Surrogate-model predictions

- orthorhombic PdP2O6 (210) covered by rhombohedral Ba2NF (10-14): estimated r2SCAN+rVV10 work of separation W_sep 2.14 J/m^2
- orthorhombic FeAl3Si2 (001) covered by hexagonal TaB2 (10-12): estimated r2SCAN+rVV10 work of separation W_sep 3.53 J/m^2
- zinc-blende ZnTe (100) covered by cuprite Cu2O (110): estimated r2SCAN+rVV10 work of separation W_sep 1.47 J/m^2
- double perovskite Ca3WO6 (10-1) covered by cubic YB6 (110): estimated r2SCAN+rVV10 (remark: this method failed a lab check: work of separation) work of separation W_sep 2.01 J/m^2